Machine-learning estimates for real and hypothetical materials (not calculations).

Q: What does ML-r²SCAN with HSE06 band edges give for a S atom occupying a F lattice site (S(F)) in BaF2 (Fm-3m, cubic) (remark: further charges may be stable)?
A: The transition level above valence band (0/-1) is 4.75 eV.